Learned estimates of DFT results for real and hypothetical materials (not simulated directly).

amorphous Si0.62Sr0.23Al0.15OxNy (N/(N+O) = 0.35) by ML-r2SCAN+rVV10 (remark: a learned potential made the glass) → density 3.22 g/cm³
boron monoselenide [R-3m], neutral Se vacancy defect, in the selenium-rich limit by ML-r2SCAN+rVV10 → defect formation energy 4.12 eV
Rb2PtBr6O18 [R-3] by ML-HSE06 → estimated band gap 4.10 eV
La-Sn compound LaSn5 [P6/mmm] by ML-PBEsol + SOC → resistivity at 300 K 30.3 μΩ cm
ZnS0.4375Te0.5625/Al0.6875Ga0.3125As, pseudomorphic on InP(001) by ML-HSE06 + SOC (remark: this method failed a lab check) → hole barrier from the first layer into the second -0.19 eV
Er2HfS5 [Pnma], Zr on Er's site by ML-HSE06 (remark: further charges may be stable; 4f levels left out) → transition level above valence band (+1/0) 1.72 eV
VTi47Ge47B(021) surface [Pm] by an ML model of the study of adsorption in HSE06+D4 (starting from r2SCAN's structures) → adsorption energy of O by HSE06+D4 -1.85 eV
InMoO3 [Cmcm] by ML-r2SCAN → mean linear thermal expansion at 300 K 6.6 ppm/K